Surrogate-model predictions

We ran ML-r2SCAN with HSE06 band edges on Yb$_3$Ge$_5$ on AlGaN$_2$(000-1) (remark: this method failed a lab check) and found that its electron barrier is 2.36 eV.